AlCaBO4 (space group No. 62)
functional: ML-r²SCAN
phonon free energy at 50 K: 96 meV per atom

Mg4Se3S (space group No. 6)
functional: ML-r2SCAN and r2SCAN+rVV10
ionic dielectric constant: 2.5

Ag3YRh2 (space group No. 193)
functional: ML-r²SCAN
density of electronic states at ε_F: 0.58 per eV per atom

GaAs0.125P0.875/AlAs on InP(001)
functional: ML-HSE06 + spin-orbit coupling
estimated band gap of the first layer: 0.8 eV

Cr2MnTe4 (space group No. 227)
functional: ML-r2SCAN+rVV10
relative change in magnetic moment per unit volumetric strain, (dM/M)/(dV/V): 0.4

TiTh2N (space group No. 166)
functional: ML-r²SCAN
interband contribution to ε_2 at 1.25 eV: 41

Pb3CdI8 (space group P63mc), Tl on Pb's site
functional: ML-r2SCAN+rVV10, against HSE06's band edges
deepest defect energy level (above the VBM or below the CBM, whichever is closer): 1.0 eV

Sn2AuLa8 (space group No. 12)
functional: ML-r²SCAN
V/N: 33 Å³ per atom

Y3Zr2Pd3 (space group Immm)
functional: ML-r²SCAN
atomisation energy per atom: 5.1 eV/atom

NaLiZnGaF7 (space group P1)
functional: ML-r²SCAN
Θ_D: 403 K

Nb6InAl (space group Pm-3)
functional: ML-r²SCAN
volume-normalised absorption cross-section of a small spherical particle in water over 700–1350 nm: 4.4 μm²/μm³

PdNi3Na2F12 (space group No. 62)
functional: ML-r2SCAN+U
Weiss temperature: -34 K

Si3B2TeS5 (space group No. 109), at T = 300 K
functional: ML-r2SCAN+rVV10
four-phonon percentage of the total scattering rate of heat-carrying phonons: 6

Li2In2SnSe6 (space group Cm)
functional: ML-r2SCAN+rVV10
estimated V(dE_g/dV): 0.6 eV

Pd8Zn2Si (space group Immm)
functional: ML-r²SCAN
root mean square (RMS) electron velocity on the Fermi surface: 6.1 ×10⁵ m/s

ScTaTi2Fe (space group Cm)
functional: ML-r²SCAN
reflectance at 550 nm: 56 %